Approximate values from a learned model for possibly hypothetical materials

ML-r²SCAN+rVV10 run on bilayer NbIrS4 (remark: this method failed a lab check) finished: work of separation W_sep = 0.346 J/m²
ML-r²SCAN+rVV10 run on double-layer SnF4 (remark: this method failed a lab check) finished: work of separation W_sep = 0.472 J/m²
ML-r²SCAN+rVV10 run on double-layer V3Te4 (remark: this method failed a lab check) finished: work of separation W_sep = 0.350 J/m²
ML-r²SCAN+rVV10 run on double-layer Pd2SbSe2 (remark: this method failed a lab check) finished: work of separation W_sep = 0.573 J/m²
ML-r²SCAN+rVV10 run on double-layer NiTe (remark: this method failed a lab check) finished: work of separation W_sep = 0.607 J/m²
ML-r²SCAN+rVV10 run on bilayer GaTeI (remark: this method failed a lab check) finished: work of separation W_sep = 0.206 J/m²
ML-r²SCAN+rVV10 run on bilayer GeBi2Se4 (remark: this method failed a lab check) finished: work of separation W_sep = 0.302 J/m²
ML-r²SCAN+rVV10 run on double-layer SnBi2S4 (remark: this method failed a lab check) finished: work of separation W_sep = 0.280 J/m²
ML-r²SCAN+rVV10 run on double-layer Ta3SI7 (remark: this method failed a lab check) finished: work of separation W_sep = 0.262 J/m²
ML-r²SCAN+rVV10 run on double-layer Ta2Pd3Te5 (remark: this method failed a lab check) finished: work of separation W_sep = 0.355 J/m²
ML-r²SCAN+rVV10 run on double-layer PbO (remark: this method failed a lab check) finished: work of separation W_sep = 0.352 J/m²
ML-r²SCAN+rVV10 run on double-layer CrTaS4 (remark: this method failed a lab check) finished: work of separation W_sep = 0.322 J/m²
ML-r²SCAN+rVV10 run on double-layer SiO2 (remark: this method failed a lab check) finished: work of separation W_sep = 0.246 J/m²
ML-r²SCAN+rVV10 run on double-layer Ta4Co2PdSe12 (remark: this method failed a lab check) finished: work of separation W_sep = 0.340 J/m²
ML-r²SCAN+rVV10 run on double-layer MnSe (remark: this method failed a lab check) finished: work of separation W_sep = 0.350 J/m²
ML-r²SCAN+rVV10 run on double-layer LuCl3 (remark: this method failed a lab check) finished: work of separation W_sep = 0.169 J/m²
ML-r²SCAN+rVV10 run on double-layer PbF4 (remark: this method failed a lab check) finished: work of separation W_sep = 0.437 J/m²
ML-r²SCAN+rVV10 run on double-layer Rb2Pt(OH)6 (remark: this method failed a lab check) finished: work of separation W_sep = 0.544 J/m²
ML-r²SCAN+rVV10 run on double-layer PtAsSe (remark: this method failed a lab check) finished: work of separation W_sep = 0.465 J/m²
ML-r²SCAN+rVV10 run on double-layer TaCo2Te2 (remark: this method failed a lab check) finished: work of separation W_sep = 0.378 J/m²
ML-r²SCAN+rVV10 run on double-layer ZrNI (remark: this method failed a lab check) finished: work of separation W_sep = 0.261 J/m²
ML-r²SCAN+rVV10 run on double-layer Ta2AgS4 (remark: this method failed a lab check) finished: work of separation W_sep = 0.404 J/m²
ML-r²SCAN+rVV10 run on 1T-Nb2CS2 homobilayer (remark: this method failed a lab check) finished: work of separation W_sep = 0.393 J/m²
ML-r²SCAN+rVV10 run on bilayer Bi3Se4 (remark: this method failed a lab check) finished: work of separation W_sep = 0.315 J/m²